{"formula": "amorphous Ge0.21Te0.54Se0.25", "xc": "ML-r²SCAN+rVV10", "remark": "a learned potential made the glass", "modulus of elasticity [GPa]": 17.8}
{"formula": "β-Al1.25In0.25Ga0.5O3/β-(InxGa1−x)2O3 (x = 0.125) heterojunction, pseudomorphic on β-Al0.75Ga1.25O3(001)", "xc": "an ML model of a dielectric-dependent hybrid+SOC", "remark": "this method failed a lab check", "VBO (first layer − the second layer) [eV]": -0.24}
{"formula": "InxGa1−xAs (x = 0.5625)/In0.1875Al0.4375Ga0.375Sb heterojunction, pseudomorphic on GaSb(001)", "xc": "ML-HSE06+SOC", "remark": "this method failed a lab check", "VBO (first layer − the second layer) [eV]": -0.32}
{"formula": "Zr5TaSb3", "sg": "Immm", "xc": "ML-r²SCAN", "predicted VBM–CBM gap [eV]": 0.00}
{"formula": "phosphoric anhydride", "sg": "Pnma", "case": "O-site N (N_O)", "xc": "ML-r²SCAN+rVV10 with HSE06 band edges", "remark": "further charges may be stable", "transition level ε(0/-1) measured from the VBM [eV]": 2.26}
{"formula": "strontium titanate/LaGaxSc1−xO3 (x = 0.25) heterojunction, pseudomorphic on SrTiO3(001)", "xc": "an ML model of a dielectric-dependent hybrid+SOC", "remark": "this method failed a lab check", "VBO (first layer − the second layer) [eV]": 0.25}
{"formula": "NaHgZn2InTe5", "sg": "P212121", "xc": "ML-r²SCAN+rVV10", "enthalpy of formation [eV per atom]": -0.52}
{"formula": "SrxPb1−xTiO3 (x = 0.5)/sodium antimonate heterojunction, pseudomorphic on LaIn0.5Lu0.5O3(001)", "xc": "an ML model of a dielectric-dependent hybrid+SOC", "remark": "this method failed a lab check", "CBO (second layer − the first layer) [eV]": -1.51}
{"formula": "GaAs1−xSbx (x = 0.4375)/GaAs1−xPx (x = 0.5) heterojunction, pseudomorphic on Al0.125Ga0.875As(110)", "xc": "ML-HSE06+SOC", "remark": "this method failed a lab check", "CBO (second layer − the first layer) [eV]": 0.15}
{"formula": "B3AlN4", "sg": "Cm", "xc": "ML-r²SCAN", "ε_s": 8.2}
{"formula": "amorphous Al0.41Si0.3Ta0.26Y0.03O1.91", "xc": "an ML model of a learned potential", "mass density ρ_m [g/cc]": 4.01}
{"formula": "Ba4Nb2TeO12", "sg": "R3m", "case": "Ti on Nb's site", "xc": "ML-HSE", "remark": "further charges may be stable", "transition level ε(0/-1) measured from the VBM [eV]": 0.75}
{"formula": "BaRhZr4", "sg": "Pmma", "case": "vacancy-mediated Ba self-diffusion, path: the easiest", "xc": "ML-r²SCAN on a learned potential's paths", "migration barrier [eV]": 0.55}
{"formula": "PrCd (100)/pentamolybdenum trisilicide (110) stack", "xc": "ML-r²SCAN+rVV10", "remark": "this method failed a lab check", "work of separation W_sep [J/m²]": 3.03}
{"formula": "copper diselenide (101)/CuAu (001) stack, fit 2", "xc": "ML-r²SCAN+rVV10", "remark": "this method failed a lab check", "work of separation W_sep [J/m²]": 2.40}
{"formula": "Pm-3m LaSn3(111) on Pnma PrScO3(100)", "xc": "ML-r²SCAN+rVV10 with HSE06 band edges", "remark": "this method failed a lab check; 4f levels left out", "E_c − E_F at the interface [eV]": 2.10}
{"formula": "amorphous Ge0.38Te0.44S0.18", "xc": "ML-r²SCAN+rVV10", "remark": "a learned potential made the glass", "modulus of elasticity [GPa]": 23.6}
{"formula": "Ca5Si3/germanium (100)", "xc": "ML-r²SCAN with HSE06 band edges", "remark": "this method failed a lab check", "E_c − E_F at the interface [eV]": 0.45}
{"formula": "film of magnesium (0001) on calcium fluoride (110)", "xc": "ML-r²SCAN+rVV10 with HSE06 band edges", "remark": "this method failed a lab check", "E_c − E_F at the interface [eV]": 2.40}
{"formula": "amorphous SiZnAlOxNy (Si:Zn:Al = 52:32:16, O:N = 58:42)", "xc": "ML-r²SCAN", "remark": "a learned potential made the glass", "static k value": 8.8}
{"formula": "amorphous Ta0.76W0.24O2.62", "xc": "ML-r²SCAN+rVV10", "remark": "a learned potential made the glass", "formation energy per atom [eV per atom]": -2.81}
{"formula": "amorphous Sc81Se19 oxide", "xc": "ML-HSE", "remark": "a learned potential made the glass", "predicted gap with tail states [eV]": 4.59}
{"formula": "amorphous Ge0.3As0.16Te0.35Se0.19", "xc": "an ML model of a learned potential", "mass density ρ_m [g/cc]": 4.91}
{"formula": "epsilon-gallium monoselenide", "case": "Se-site O (O_Se), in the growth that favours it most", "xc": "ML-r²SCAN+rVV10 with HSE06 band edges", "remark": "further charges may be stable", "formation energy (E_F = E_g/2) [eV]": 0.90}